Within ML-DFT-PBEsol, hexagonal Co₅Mg (space group P6̄2m) is found to have a phonon-limited resistivity at 300 K of 6.5 μΩ cm.